Estimates, from a fitted model

# ML-estimated band gap [electron volts]
FeCaMo3O8 is 0.93
Na1.5Li0.5O is 4.13
Rb5Br12S2Cl is 2.19
Ge0.58TePb0.42 is 0.47
Rb2ZrBr6 [Fm-3m] is 3.41
BaIS0.01Br0.99 [Pnma] is 5.45
Cu1.85Li0.1Zn1.1Sn0.96Se4 is 1.03
InTe0.95S0.05 is 0.44
Ba3Ge4P6 is 1.26
VNi2YbO6 is 2.47
Y0.6B0.4Bi2BrO4 is 2.55
Li2Cd0.95Zn0.05SiS4 is 3.67
Zn1.002Te0.97Sb0.0266B0.0014 is 2.16
Sn0.7Ge0.3Se2 is 1.69
TlH4NI4 [I41/a] is 2.38
CdCuSbSe3 is 1.14